Surrogate-model predictions

estimated r²SCAN+rVV10 gives a NiAs-type RhTe(10-11)/orthorhombic PtSi(100) junction a separation work of 2.47 J/m².
estimated r²SCAN+rVV10 predicts that a tetragonal AcOBr(001)/orthorhombic Ca₂Sn(100) junction has a separation work of 0.22 J/m².
estimated r²SCAN+rVV10 gives a MoSi2-type OsAl₂(001)/trigonal GaPO₄(0001) junction a separation work of 2.58 J/m².
estimated r²SCAN+rVV10 gives a hexagonal Co(0001)/tetragonal CuGaSe₂(101) junction (remark: this method failed a lab check: work of separation) a separation work of 1.85 J/m².
estimated r²SCAN+rVV10 predicts that a cubic CoSi₂(110)/fcc Cu(110) junction has a separation work of 3.06 J/m².
estimated r²SCAN+rVV10 predicts that Pm-3m MgPd(111) on Cmc21 ZrGeTe4(010) (remark: this method failed a lab check: work of separation) has a separation work of 1.17 J/m².
estimated r²SCAN+rVV10 gives P63/mmc PtSb(10-10) on R-3c AlF3(11-20) (remark: this method failed a lab check: work of separation) a separation work of 0.31 J/m².
estimated r²SCAN+rVV10 predicts that a tetragonal Cr₅B₃(112)/hexagonal ZnO(10-10) junction (remark: this method failed a lab check: work of separation) has a separation work of 2.45 J/m².
estimated r²SCAN+rVV10 gives an orthorhombic Pd₃B(001)/tetragonal InGaP₂(100) [zincblende (110)] junction (remark: this method failed a lab check: work of separation) a separation work of 2.08 J/m².
estimated r²SCAN+rVV10 gives a trigonal V₆C₅(0001)/hexagonal TaB₂(10-11) junction a separation work of 4.37 J/m².
estimated r²SCAN+rVV10 gives a D03 LaMg₃(111)/cubic ScPdSb(100) junction (remark: this method failed a lab check: work of separation) a separation work of 1.89 J/m².
estimated r²SCAN+rVV10 gives a cubic Ba₂MgWO₆(100)/defect chalcopyrite ZnIn₂Se₄(001) junction a separation work of 1.09 J/m².